CaTl in contact with a-HfSiO4, with 2 O/nm² at the interface by ML-r²SCAN (remark: a learned potential made the glass) -> unrelaxed work of separation 2.13 J/m²
Zn(0001) deposited on ZnGa2O4(001) by ML-r2SCAN+rVV10 with HSE06 band edges -> electron barrier 0.79 eV
amorphous La0.38Al0.36Si0.26O1.63 by ML-r2SCAN+rVV10 (remark: a learned potential made the glass) -> formation energy -3.41 eV/atom
Ta3Sn (space group Pm-3n), Sn and Ta on each other's sites, charge: 0 by ML-r²SCAN -> energy to exchange two nearby atoms 0.51 eV
Na4Ti3VPd2O14 (space group P1), (100) slab, from the bulk band edges by ML-r²SCAN -> ionization energy 5.15 eV
amorphous Ge11In6Ta13Te70 by ML-r2SCAN with HSE06's shift (remark: a learned potential made the glass; this method failed a lab check) -> estimated Tauc gap 0.81 eV
sodium chromium telluride (NaCrTe2) (space group Pm), evaluated at temperature T = 300 K by ML-r²SCAN -> isotopically pure lattice thermal conductivity 2.97 W/(m K)
Ti3GeO8 (space group Immm) by ML-HSE -> estimated band gap 3.08 eV
amorphous Si0.78Sr0.11Ta0.11O1.945 by an ML model of a learned potential -> density 3.03 g/cm³
Ti4Co3 intermetallic (space group I4/mmm), (105) slab by ML-r²SCAN -> work function 3.95 eV
BaSb2O6(10-12) on a SrCaSn(100) substrate by ML-r2SCAN+rVV10 with HSE06 band edges -> valence offset (film less substrate) -4.51 eV
amorphous Nb0.89Ge0.08Bi0.03O2.43 by ML-r2SCAN+rVV10 (remark: a learned potential made the glass) -> density 4.22 g/cm³
amorphous Pb46Nb41Si13 by ML-r²SCAN (remark: a learned potential made the glass; the modulus is about 15% above a fully relaxed glass's) -> Young's modulus 55 GPa
platinum carbide (Pt3C) (space group P-3m1), (0001) slab by ML-r²SCAN -> work function 5.55 eV
C14H16PdN6O2 (space group Cmc2_1) by ML-r2SCAN+rVV10 -> hole mass 7.9 m_e
amorphous Hf0.89Pb0.11OxNy (N/(N+O) = 0.48) by ML-r2SCAN with HSE06's shift (remark: a learned potential made the glass; this method failed a lab check) -> estimated Tauc gap 3.02 eV
PdRhLa6 intermetallic (space group R-3) by ML-HSE -> estimated band gap 0.00 eV
Na5TiCl8 (space group Cmmm) by ML-r2SCAN+U+rVV10 -> hole mass 16.9 m_e
a-Si0.6Er0.4O1.8 gate dielectric on SiGe by ML-r2SCAN with hybrid band edges (remark: a learned potential made the glass; this method failed a lab check; 4f levels left out) -> electron barrier 2.82 eV
RaZn3InRh2 intermetallic (space group R-3m) by ML-r²SCAN -> shear modulus 27.0 GPa
BaMn2V5AsW2O22 (space group P-1) by ML-r2SCAN+U -> estimated band gap 1.57 eV
Ni2AsTe (space group P-6m2), V_As (q = 0) defect, at the As-rich extreme by ML-r²SCAN -> formation energy 1.28 eV
amorphous As50S8Te42 by an ML model of a learned potential -> density 5.05 g/cm³
La7Mo7O30 (space group R-3) by ML-r2SCAN+U -> electron effective mass 7.9 electron masses